We used a machine-learned model to estimate what the named method would give for every value below; these are not calculations or measurements. Some random noise has been added.

The value we adopt for the estimated HSE06 pairing energy (isolated neutral defects minus neutral pair, positive if bound) of the 1NN complex of a single Mn interstitial with the H-on-Si substitution in SiGe, ordered as zinc blende (the real alloy is random) is about 2.5 eV.
As for Mg occupying one Ge site directly beside a substitutional In atom in Ge (Fd-3m), the neutral-state binding energy with estimated HSE06 comes out at 0.48 eV.
With the estimated HSE06 functional, the pairwise binding energy for SiGe, ordered as zinc blende (the real alloy is random) containing Cr substituting for Si and an interstitial vanadium atom as nearest neighbours (remark: all defects neutral) works out to 2.3 eV.
The estimated HSE06 value of the binding energy (drop in energy from two distant neutral defects to one neutral pair) for substitutional Te paired with the Cl-on-Ge substitution at nearest-neighbour distance in germanium is 1.6 eV.
